Bi3Zr on amorphous ZrO2 with 4.5 O/nm² between them; ML-r2SCAN (remark: a learned potential made the glass); unrelaxed W$_{ad}$ 3.2 J/m²
Zr in contact with a-Al$_2$O$_3$; ML-r2SCAN (remark: a learned potential made the glass); unrelaxed W$_{ad}$ 3.5 J/m²
crystalline W$_3$Pd in contact with a-ZrO$_2$, with 4.5 interfacial O atoms per nm²; ML-r2SCAN (remark: a learned potential made the glass); unrelaxed W$_{ad}$ 3.2 J/m²
Rh$_3$Ni in contact with a-HfO$_2$; ML-r2SCAN (remark: a learned potential made the glass); unrelaxed W$_{ad}$ 1.8 J/m²